Predictions of a model fitted to DFT (not simulated directly)

When Zn4SeS3 (P3121, trigonal) is calculated with ML-r²SCAN, the E_f is -0.88 eV/atom. When the (210) surface of Rb3SbSe3 (P213) (from the bulk band edges) is calculated with ML-r2SCAN+rVV10, the ionisation energy is 4.24 eV. When amorphous Sn59Si38P3 oxide is calculated with ML-r2SCAN+rVV10 (remark: a learned potential made the glass), the mass density ρm is 4.66 g cm⁻³. When largely disordered Hf3Ni on amorphous HfO2 with 2 O/nm² between them is calculated with ML-r²SCAN (remark: a learned potential made the glass; this method failed a lab check), the eWF is 3.58 eV. We ran ML-r²SCAN on a single hafnium impurity atom in Sc (scandium) (P63/mmc, hexagonal) and found that its heat of solution ΔH_sol from the pure element is 0.35 eV. We ran ML-r2SCAN+U and PBEsol+U on YMnFeO5 (yttrium manganese iron oxide) (Pbam, orthorhombic) and found that its ε(0) is 18.5. When crystalline Pt3TiN4 on amorphous ZrO2 with 4.5 O/nm² between them is calculated with ML-r²SCAN (remark: a learned potential made the glass), the work per unit area to separate the interface without relaxation is 3.76 J/m^2. We ran ML-r²SCAN on Ni3Cu2Al5 intermetallic (P4/mmm, tetragonal) and found that its E_f is -0.49 eV/atom.